A Li$_\text{Cd}$ center in orthorhombic Cu$_2$CdGeTe$_2$Se$_2$ (space group Fmm2) was studied in ML-r2SCAN+rVV10 with HSE06 band edges (remark: further charges may be stable), where its (0/-) thermodynamic transition level above the valence band edge equals 0.03 eV.

CdSe0.6875Te0.3125/In0.5Ga0.5As on InP(001) was studied in ML-HSE06 + spin-orbit coupling (remark: this method failed a lab check), where its hole barrier from CdSe$_{0.6875}$Te$_{0.3125}$ into In$_{0.5}$Ga$_{0.5}$As equals -0.24 eV.

Within ML-r2SCAN+rVV10, Ca$_3$SiO (001) on zirconium pentatelluride (010) (remark: this method failed a lab check) is found to have a work of separation (WoS) of 1.06 J m-2.

monoclinic K$_5$Np$_5$Tl$_{10}$S$_{12}$O$_8$ (space group Pm) was studied in ML-r2SCAN+rVV10, where its effective mass of a hole (m*$_h$) equals 2.23 mₑ.